Surrogate-model predictions

Calculations on the Ta5B6 (010) (Cmmm)/Ta2GaC (0001) (P63/mmc) interface with ML-r2SCAN+rVV10 yield a work of separation per unit area of 6.27 J/m². With ML-r2SCAN+rVV10, we obtain for the Au2O3 (010) (Fdd2)/ZnSiAs2 (110) (I-42d) interface a work of separation per unit area of 3.06 J/m². Calculations on the TiSi (110) (Pnma)/NaBr (110) (Fm-3m) interface with ML-r2SCAN+rVV10 (remark: this method failed a lab check: work of separation) yield a work of separation per unit area of 0.53 J/m². With ML-r2SCAN+rVV10, we obtain for the Ni2Ge (101) (Pnma)/InGaZnO4 (11-20) (R3m) interface (remark: this method failed a lab check: work of separation) a work of separation per unit area of 1.53 J/m². Calculations on the Cu (111) (Fm-3m)/TaO2 (101) (P42/mnm) interface with ML-r2SCAN+rVV10 yield a work of separation per unit area of 1.85 J/m². With ML-r2SCAN+rVV10, we obtain for Pnma TiB(001) on Fm-3m Pb(100) a work of separation per unit area of 2.1 J/m². Calculations on the Al (111) (Fm-3m)/YPd3 (111) (Pm-3m) interface with ML-r2SCAN+rVV10 yield a work of separation per unit area of 3.38 J/m². With ML-r2SCAN+rVV10, we obtain for the NdHg (111) (Pm-3m)/SrPd2 (111) (Fd-3m) interface a work of separation per unit area of 2.39 J/m². With ML-r2SCAN+rVV10, we obtain for P63/mmc Ru(0001) on Imm2 Cu2SnTe3(101) a work of separation per unit area of 2.46 J/m². Calculations on the CaHI (001) (P4/nmm)/InGaN2 (100) (Pmc21) [wurtzite (11-20)] interface with ML-r2SCAN+rVV10 yield a work of separation per unit area of 0.43 J/m². With ML-r2SCAN+rVV10, we obtain for the Nb3S4 (10-10) (P63/m)/BaAg5 (11-21) (P6/mmm) interface a work of separation per unit area of 1.39 J/m². Calculations on the Li (111) (Im-3m)/Au (111) (Fm-3m) interface with ML-r2SCAN+rVV10 yield a work of separation per unit area of 2.45 J/m². Calculations on the La (0001) (P63/mmc)/PtAl (100) (P213) interface with ML-r2SCAN+rVV10 yield a work of separation per unit area of 2.86 J/m². With ML-r2SCAN+rVV10, we obtain for the Mo2C (010) (Pbcn)/Sr2Ge (100) (Pnma) interface (remark: this method failed a lab check: work of separation) a work of separation per unit area of 1.87 J/m². Calculations on P-6m2 LiPd(10-10) on P63/mmc Ru(10-11) with ML-r2SCAN+rVV10 yield a work of separation per unit area of 3.79 J/m². Calculations on the Hf2Si (001) (I4/mcm)/SrS (100) (Fm-3m) interface with ML-r2SCAN+rVV10 (remark: this method failed a lab check: work of separation) yield a work of separation per unit area of 1.06 J/m². Calculations on the CoSi (100) (P213)/InAs (100) (F-43m) interface with ML-r2SCAN+rVV10 (remark: this method failed a lab check: work of separation) yield a work of separation per unit area of 2.05 J/m². Calculations on the HoTl (100) (Pm-3m)/SrTiO3 (110) (Pm-3m) interface with ML-r2SCAN+rVV10 (remark: this method failed a lab check: work of separation) yield a work of separation per unit area of 2.19 J/m². Calculations on the ZrSi (010) (Cmcm)/Co2Si (001) (Pnma) interface with ML-r2SCAN+rVV10 yield a work of separation per unit area of 3.62 J/m². Calculations on the RuAl (111) (Pm-3m)/La (0001) (P63/mmc) interface with ML-r2SCAN+rVV10 yield a work of separation per unit area of 4.21 J/m². With ML-r2SCAN+rVV10, we obtain for I4/mmm MoSi2(001) on Cmc21 Bi2SiO5(110) (remark: this method failed a lab check: work of separation) a work of separation per unit area of 1.48 J/m². Calculations on the WSi2 (001) (I4/mmm)/Co2MnGa (100) (Fm-3m) interface with ML-r2SCAN+rVV10 yield a work of separation per unit area of 4.62 J/m². With ML-r2SCAN+rVV10, we obtain for I41/amd WB(001) on Cmc21 K2Se3(110) (remark: this method failed a lab check: work of separation) a work of separation per unit area of 0.97 J/m². With ML-r2SCAN+rVV10, we obtain for the V (100) (Im-3m)/TaB2 (0001) (P6/mmm) interface a work of separation per unit area of 6.05 J/m². Calculations on I4/mmm Hf3Te2(001) on Cmcm Pd3Te2(010) with ML-r2SCAN+rVV10 yield a work of separation per unit area of 0.71 J/m². Calculations on Pm-3n Mo3Ga(110) on Amm2 BaTiO3(010) with ML-r2SCAN+rVV10 (remark: this method failed a lab check: work of separation) yield a work of separation per unit area of 1.95 J/m². With ML-r2SCAN+rVV10, we obtain for P6/mmm ScB2(11-20) on Im-3m Mo(111) a work of separation per unit area of 4.16 J/m². Calculations on the V3B4 (001) (Immm)/Bi (0001) (R-3m) interface with ML-r2SCAN+rVV10 yield a work of separation per unit area of 1.97 J/m². With ML-r2SCAN+rVV10, we obtain for the TaN (100) (Fm-3m)/TiSe (10-10) (P63/mmc) interface a work of separation per unit area of 1.17 J/m². Calculations on scheelite-structured PbWO4 (101) covered by Hf (0001) with ML-r2SCAN+rVV10 (remark: this method failed a lab check: a work of adhesion's change between two substrates) yield an interface separation energy of 1.74 J/m². With ML-r2SCAN+rVV10, we obtain for the Ti (0001) (P63/mmc)/Ti3Ge (110) (I-4) interface a work of separation per unit area of 3.83 J/m². Calculations on ilmenite-structured ZnTiO3 (0001) covered by Re (0001) with ML-r2SCAN+rVV10 (remark: this method failed a lab check: a work of adhesion's change between two substrates) yield an interface separation energy of 1.34 J/m².